Properties predicted by machine learning for materials that may not exist (not simulated directly):

ML-r2SCAN run on Ca2As3Al in #166, Vac_As^{0}, As-rich finished: ΔEf = 1.05 eV
ML-r2SCAN run on SrAl2O4 in #4, Vac_Al^{0}, Al-rich finished: ΔEf = 12.49 eV
ML-r2SCAN run on Ra4Hf3SnO12 in #2, Vac_Ra^{0}, Ra-rich finished: ΔEf = 9.07 eV
ML-r2SCAN run on SrAl12O19 in #186, Vac_Al^{0}, Al-rich finished: ΔEf = 11.56 eV
ML-r2SCAN run on Hf2V2GeO11 in R3m, neutral O vacancy, O-rich finished: ΔEf = 4.44 eV
ML-r2SCAN run on NbAg3Ge2Ir2O16 in #38, Vac_Ge^{0}, Ge-rich finished: ΔEf = 6.98 eV
ML-r2SCAN run on V3GeAs2 in P63/mmc, neutral As vacancy, As-rich finished: ΔEf = 2.86 eV
ML-r2SCAN run on Ca10As2S7 in P21/c, neutral S vacancy, S-rich finished: ΔEf = 5.32 eV
ML-r2SCAN run on Ba4RuIr2O10 in R3c, neutral Ru vacancy, Ru-rich finished: ΔEf = 1.96 eV
ML-r2SCAN run on Ca2IrNbO6 in #14, Vac_O^{0}, O-rich finished: ΔEf = 4.49 eV
ML-r2SCAN run on Li3NbO4 in #15, Vac_Nb^{0}, Nb-rich finished: ΔEf = 13.84 eV
ML-r2SCAN run on SrGeTeO6 in #149, Vac_Ge^{0}, Ge-rich finished: ΔEf = 10.74 eV
ML-r2SCAN run on Rh5Al3 in #55, Vac_Al^{0}, Al-rich finished: ΔEf = 3.58 eV
ML-r2SCAN run on Ta11V7Fe7O16 in #168, Va_O^{0}, O-rich finished: ΔEf = 4.85 eV
ML-r2SCAN+rVV10 run on KCoGa5 in #63, Vac_Ga^{0}, Ga-rich finished: ΔEf = 0.94 eV
ML-r2SCAN run on BaVIn2 in Cmcm, neutral Ba vacancy, Ba-rich finished: ΔEf = 2.46 eV